Properties predicted by machine learning (not first-principles results).

When tetragonal O4 Pt1 Ti1 [I4_1md] (for T = 300 K) is calculated with ML-r2SCAN meta-GGA, the isotopically pure lattice thermal conductivity is 14 W/(m K).

We ran ML-r2SCAN meta-GGA on trigonal Ho2 Na1 O10 Pa1 Pt2 [P3] and found that its mean lattice thermal conductivity with one isotope of each element at 300 K by the Boltzmann equation in r2SCAN is 5 W/(m K).